Zr6TiSb2 (P-62m, hexagonal) / ML-r2SCAN / intensity reflection coefficient at 450 nm: 47 %
InGaAlSb3 (Imm2), N on Sb's site, in the growth that favours it most / ML-r2SCAN+rVV10 with HSE06 band edges (remark: further charges may be stable) / formation energy at the VBM for charge state -1: 4.0 eV